Estimates for ideal, clean interfaces

1. Pm-3m NbO(100) on I-42m Ag2BaGeS4(001): ML-predicted r2SCAN+rVV10 (remark: this method failed a lab check: work of separation) ideal work of separation 2.4 J m-2
2. I4/mmm TiGa3(112) on P63/mmc BN(0001): ML-predicted r2SCAN+rVV10 (remark: this method failed a lab check: work of separation) ideal work of separation 0.29 J m-2
3. rhombohedral AlF₃(011̄2) deposited on Ruddlesden-Popper Ba₂ZrS₄(001): ML-predicted r2SCAN+rVV10 ideal work of separation 0.76 J m-2
4. trigonal TiSe₂(0001) deposited on rock-salt LaBi(100): ML-predicted r2SCAN+rVV10 ideal work of separation 0.76 J m-2
5. hexagonal Dy(101̄0) deposited on bcc Na(110): ML-predicted r2SCAN+rVV10 ideal work of separation 0.88 J m-2
6. tetragonal FeNi(001) deposited on trigonal NiTe₂(0001): ML-predicted r2SCAN+rVV10 ideal work of separation 1.94 J m-2
7. trigonal MgO₂H₂(0001) deposited on orthorhombic Na₂PtO₂(011): ML-predicted r2SCAN+rVV10 ideal work of separation 0.89 J m-2
8. P63/mmc Ru(10-10) on Pa-3 CuS2(110): ML-predicted r2SCAN+rVV10 ideal work of separation 3.43 J m-2
9. tetragonal Rb₂CaH₄(001) deposited on cubic BaS(100): ML-predicted r2SCAN+rVV10 ideal work of separation 0.55 J m-2
10. I4/mcm Hf2Si(001) on P-6m2 NbN(10-10): ML-predicted r2SCAN+rVV10 ideal work of separation 4.39 J m-2
11. perovskite YScO₃(001) deposited on tetragonal CuInS₂(110): ML-predicted r2SCAN+rVV10 ideal work of separation 1.17 J m-2
12. hexagonal Ti(0001) deposited on ferroelectric orthorhombic HfO₂(210): ML-predicted r2SCAN+rVV10 (remark: this method failed a lab check: work of separation) ideal work of separation 2.53 J m-2
13. trigonal Ti₃O(0001) deposited on α-B₆O(101̄1): ML-predicted r2SCAN+rVV10 (remark: this method failed a lab check: work of separation) ideal work of separation 5.49 J m-2
14. P6/mmm BaAg5(11-21) on I-4 ZnGa2S4(100): ML-predicted r2SCAN+rVV10 (remark: this method failed a lab check: work of separation) ideal work of separation 0.98 J m-2
15. I-42m V3S(101) on R-3m Bi(01-15): ML-predicted r2SCAN+rVV10 ideal work of separation 1.77 J m-2
16. Pm-3m TmMg(100) on Amm2 KNbO3(100): ML-predicted r2SCAN+rVV10 (remark: this method failed a lab check: work of separation) ideal work of separation 1.53 J m-2
17. orthorhombic Pt₃Ge₂(101) deposited on δ-Ni₂Si(100): ML-predicted r2SCAN+rVV10 ideal work of separation 3.01 J m-2
18. monoclinic TaTe₂(201̄) deposited on cubic PtSn₂(110): ML-predicted r2SCAN+rVV10 ideal work of separation 0.55 J m-2
19. cubic Nb₃Pt(110) deposited on cubic HfO₂(110): ML-predicted r2SCAN+rVV10 (remark: this method failed a lab check: work of separation) ideal work of separation 2.74 J m-2
20. C15 YNi₂(110) deposited on cubic Mo₃Si(100): ML-predicted r2SCAN+rVV10 ideal work of separation 4.28 J m-2
21. cubic LaS(100) deposited on defect chalcopyrite ZnAl₂Te₄(100): ML-predicted r2SCAN+rVV10 (remark: this method failed a lab check: work of separation) ideal work of separation 0.76 J m-2
22. cubic LiBr(100) deposited on rock-salt NiO(100): ML-predicted r2SCAN+rVV10 ideal work of separation 0.5 J m-2
23. Fm-3m ScS(100) on P4132 Nb3Al2C(100): ML-predicted r2SCAN+rVV10 ideal work of separation 2.12 J m-2
24. Fd-3m ZnGa2O4(100) on I4/mmm K2MgH4(001): ML-predicted r2SCAN+rVV10 ideal work of separation 0.95 J m-2